Surrogate-model predictions (not first-principles results)

[ML-r2SCAN meta-GGA] Ni solute in Mo at 500 K: free energy change per solute atom on segregation from the bulk to grain boundaries = -1.24 eV
[ML-r2SCAN meta-GGA] Sr4Pd3PtW4O24 (space group P2, #3): me* = 3.9 m_e
[ML-HSE06 hybrid DFT] Si (space group Fd-3m), Pd on Si's site (remark: further charges may be stable): (-1/0) defect level above the top of the valence band = 0.84 eV
[ML-DD-r²SCANH with spin-orbit coupling] Cu2Li6N5H4I (space group Cc): estimated VBM–CBM gap = 3.61 eV
[ML-r²SCAN+rVV10] amorphous Si63Ta37 oxide (remark: a learned potential made the glass): ρ = 4.23 g/cm³
[ML-r²SCAN+rVV10] Cu(111)/AgScO2(01-12) stack (remark: this method failed a lab check): W_sep = 1.31 J/m^2
[ML-r2SCAN meta-GGA] rubidium lithium zinc oxide RbLiZn2O3 (space group P42/mnm, #136), absolute temperature 300 K: κ_lat without phonon-isotope scattering = 4.1 W/(m·K)
[ML-r2SCAN meta-GGA] barium calcium molybdenum nitride Ba3Ca3Mo2N8 (space group P212121, #19): mh* = 9.2 m_e
[ML-HSE06 hybrid DFT] sodium oxide Na2O (space group P63/mmc, #194): estimated VBM–CBM gap = 3.14 eV
[an ML model of a dielectric-dependent hybrid with spin–orbit coupling] CaZrO3/LaAl0.5Ga0.5O3 on SrTiO3(001) (remark: this method failed a lab check): ΔEv (CaZrO3 relative to LaAl0.5Ga0.5O3) = -0.38 eV
[ML-r²SCAN+rVV10] Sr3Ce2SnAs6 (space group C2/m): me* = 14.1 m_e
[ML-r²SCAN+rVV10 with HSE06 band edges] SrLaSbTe (space group R3m, #160), lanthanum-site zirconium (remark: further charges may be stable): (-1/0) defect level above the top of the valence band = 1.10 eV